Estimated by a model fitted to DFT

LuIr₂(110) (Fd3̄m)/CuInSe₂(101) (I4̄2d) interface / ML-estimated r2SCAN+rVV10 (remark: this method failed a lab check: work of separation) / work of separation: 2.12 J/m²
Cmcm Pd3S(001) on P-3m1 HfSe2(0001) / ML-estimated r2SCAN+rVV10 (remark: this method failed a lab check: work of separation) / work of separation: 1.06 J/m²
Zr(101̄1) (P6₃/mmc)/NbP(103) (I4₁md) interface / ML-estimated r2SCAN+rVV10 / work of separation: 3.96 J/m²
SrRuO₃(010) (Pnma)/SrZrO₃(101) (Pnma) interface / ML-estimated r2SCAN+rVV10 (remark: this method failed a lab check: work of separation) / work of separation: 3.44 J/m²